Estimated by a model fitted to DFT

| Compound | Functional | Remark | Separation work [J m-2] |
|---|---|---|---|
| ferroelectric orthorhombic hafnium oxide (100) deposited on orthorhombic magnesium silicon nitride (010) | surrogate r²SCAN+rVV10 | - | 3.02 |
| orthorhombic Nb2B3(010) deposited on C-type praseodymium(III) oxide (110) | surrogate r²SCAN+rVV10 | this method failed a lab check: work of separation | 1.92 |